Machine-learning estimates, not calculations

When a CuAu (101)/WO₃ (010) (monoclinic tungsten trioxide structure) stack is calculated with ML-predicted r2SCAN+rVV10 (remark: this method failed a lab check: a work of adhesion's change between two substrates), the interface separation energy is 0.47 J m⁻².